Surrogate-model predictions

1. wurtzite AlN, Sn_Al-O_i complex: estimated HSE06 energy lowering upon pairing, Sn_Al(+1) + O_i(0) → Sn_Al–O_i(+1) -0.02 eV
2. 2H-WSe2 [P63/mmc], Hf on W's site next to interstitial H: ML-HSE06 charge-neutral pair binding energy 1.72 eV
3. 4H-SiC [P63mc], Bi on Si's site next to interstitial C: surrogate HSE06 energy released by the reaction Bi_Si(-1) + C_i(-1) → Bi_Si–C_i(-2) 0.7 eV
4. litharge-type SnO, Cd in place of one Sn atom paired with S on the O site: ML-HSE06 pair binding energy (Cd_Sn(-2) + S_O(0) → Cd_Sn–S_O(-2)) 0.07 eV
5. θ-Al2O3, extra, interstitial Cl atom beside Nb at an Al site: ML-predicted HSE06 charge-conserving binding energy for Nb_Al(+2) + Cl_i(0) → Nb_Al–Cl_i(+2) 0.44 eV
6. β-Ga2O3, one Se atom in place of a host O atom in the first coordination shell of an extra N atom between lattice sites: surrogate HSE06 binding energy when E_F lies at mid-gap -0.04 eV
7. cubic BN, extra, interstitial iron atom beside substitutional tin on the boron sublattice: ML-HSE06 energy released by the reaction Sn_B(0) + Fe_i(0) → Sn_B–Fe_i(0) 1.58 eV
8. zinc-blende GaAs, nearest-neighbour configuration of an interstitial Fe atom and the F-on-As substitution: surrogate HSE06 binding energy with the Fermi level at the conduction band's bottom 1.03 eV
9. bixbyite In2O3, Mg-on-In substitution with interstitial Fe as its nearest neighbour: estimated HSE06 binding energy (positive if they attract) (between neutral defects) 2.61 eV
10. zinc-blende ZnTe, Hf replacing a Zn atom paired with the Zn vacancy: ML-estimated HSE06 complex binding energy for total charge 0 1.34 eV
11. fluorite CaF2, complex of one Ti atom in place of a host Ca atom and the Mn interstitial at nearest-neighbour separation: ML-predicted HSE06 binding energy (positive if they attract) (Ti_Ca(+1) + Mn_i(+2) → Ti_Ca–Mn_i(+3)) -0.13 eV
12. quartz-type GeO2, C occupying one O site next to a single Zr atom replacing Ge: ML-estimated HSE06 binding energy of the pair in charge state +4 1.61 eV
13. monoclinic ZrO2, Nb at a site normally held by Zr directly beside Cu on the Zr sublattice: ML-estimated HSE06 charge-conserving binding energy for Cu_Zr(-1) + Nb_Zr(+1) → Cu_Zr–Nb_Zr(0) 0.45 eV
14. α-quartz SiO2, complex of carbon replacing an oxygen atom and a vacancy on the silicon site: ML-HSE06 fixed-charge binding energy for C_O(0) + v_Si(-1) → C_O–v_Si(-1) 6.52 eV
15. rock-salt MgO, Ga in place of one Mg atom beside C in place of one O atom: surrogate HSE06 complex binding energy with E_F at mid-gap 1.36 eV
16. A-La2O3, Cl on the O sublattice and Sr at a site normally held by La on neighbouring sites: estimated HSE06 binding energy (positive if they attract) (Cl_O(+1) + Sr_La(-1) → Cl_O–Sr_La(0)) 0.41 eV
17. diamond (C), F occupying one C site adjacent to B at a site normally held by C: ML-HSE06 complex binding energy for total charge +2 4.68 eV
18. cubic Sc2O3 [Ia-3], Al_Sc-Ga_O complex: surrogate HSE06 pair binding energy (Al_Sc(0) + Ga_O(-1) → Al_Sc–Ga_O(-1)) 1.16 eV
19. zinc-blende CdTe, I_Te-P_Cd pair: estimated HSE06 binding energy at E_F = the valence band's top 0.04 eV
20. cubic BAs, Sn_B-N_i pair: estimated HSE06 charge-conserving binding energy for Sn_B(+1) + N_i(0) → Sn_B–N_i(+1) 0.09 eV
21. tetragonal rutile SnO2, nearest-neighbor pair of a Ni_i interstitial and substitutional magnesium on the tin sublattice: estimated HSE06 binding energy (positive if they attract) (Mg_Sn(0) + Ni_i(+2) → Mg_Sn–Ni_i(+2)) 2.19 eV
22. tetragonal SrTiO3, N_O-V_Sr complex: ML-estimated HSE06 binding energy associated with N_O(+5) + v_Sr(0) → N_O–v_Sr(+5) 2.39 eV
23. zinc-blende InP, nearest-neighbor pair of a Si atom occupying a P site and Mo in place of one In atom: estimated HSE06 neutral binding energy 1.82 eV
24. diamond-cubic Ge, vacant Ge site beside a Be_Ge substitution: ML-HSE06 equilibrium binding energy at mid-gap 0.22 eV
25. monoclinic HfO2, W_Hf-Cr_i complex: ML-estimated HSE06 complex binding energy, W_Hf(-1) + Cr_i(-2) → W_Hf–Cr_i(-3) 0.91 eV
26. wurtzite ZnO [P63mc], nearest-neighbor pair of a H interstitial and C substituting for O: estimated HSE06 energy lowering upon pairing, C_O(-1) + H_i(+1) → C_O–H_i(0) 1.47 eV
27. HfZrO4 [Pc], C on O's site next to Ca on Hf's site, an ordered alloy: ML-estimated HSE06 binding energy (positive if they attract) (C_O(+1) + Ca_Hf(-2) → C_O–Ca_Hf(-1)) 0.74 eV
28. 2H-WS2, F replacing a S atom paired with In at a W site: ML-HSE06 pair binding energy at total charge -1 1.83 eV
29. β-Si3N4, O atom at an interstitial site beside substitutional Re on the Si sublattice: ML-HSE06 E_B (neutral) 2.43 eV
30. InGaZnO4 [P2/m], F substituting for O immediately neighbouring an extra Na atom between lattice sites, an ordered alloy: ML-estimated HSE06 binding energy for all-neutral constituents -0.29 eV
31. silicon, nearest-neighbour pair of Be occupying one Si site and substitutional B on the Si site: ML-estimated HSE06 binding energy in the neutral charge state -0.11 eV
32. bulk 2H-MoS2, single F atom replacing S immediately neighbouring substitutional Si on the S site: ML-estimated HSE06 binding energy at E_F = mid-gap 0.68 eV